R-3c TeO3(01-12) on 6H SiC(0001)A, fit 2 by ML-r²SCAN+rVV10 (remark: this method failed a lab check) => ideal work of separation (W$_{sep}$) 5.62 J m⁻²